# Surrogate-model predictions for materials that may not exist (not first-principles results)

In₂SiSe (#122), (110) surface plane / ML-r²SCAN+rVV10 / ionization potential: 5.1 eV
Fddd Ag2SeO4(011) on P-3m1 CaZn2P2(0001) / ML-r²SCAN+rVV10 with HSE06 band edges / valence offset (film less substrate): -1.7 eV
RhZn₃As₃ (#29) / ML-r²SCAN+rVV10 / predicted band gap: 0.0 eV
CdCu2O3 (Cmmm) / ML-HSE06 / electronic permittivity: 5.2